A fitted model's guesses for known or invented materials (not calculations).

| crystal | space group | functional | remark | result |
|---|---|---|---|---|
| Cu3SbS4 | I-42m | ML-r2SCAN meta-GGA | - | compression modulus 76 GPa |
| Ca₃Ni₆Ge₂ | Im3̄m | ML-r2SCAN meta-GGA | - | estimated band gap 0.00 eV |
| amorphous Sb80Ta20 oxynitride with 48% N | - | ML-r2SCAN+rVV10 | a learned potential made the glass | volumetric mass density 6.50 g/cc |
| Pt(100)/Bi₂Te₃ monolayer junction | - | ML-r2SCAN+rVV10 | - | unrelaxed work of adhesion 2.55 J/m^2 |